# Values estimated by a neural network for real and hypothetical materials (not first-principles results)

Compound & Space group & System & Method & Remark & Result \\
\hline
BaSO2Se & Cmcm & (131) surface, from the bulk band edges & ML-r²SCAN & - & ionization energy 5.11 eV \\
YFe$_{3}$(NO$_{2}$)$_{4}$(NO$_{3}$)$_{16}$ & P-1 & (10-2) surface plane & ML-r²SCAN+rVV10 & - & ionization energy 7.81 eV \\
ordered ZnSe$_{0.375}$Te$_{0.625}$ & I-43m & - & ML-r²SCAN+rVV10 & - & formation energy -0.63 eV per atom \\
film of Ru$_{2}$B$_{3}$(10-10) [P6$_{3}$/mmc] on InGaZnO$_{4}$(11-20) [R3m] & - & - & ML-r²SCAN+rVV10 with HSE06 band edges & this method failed a lab check & electron barrier 0.06 eV \\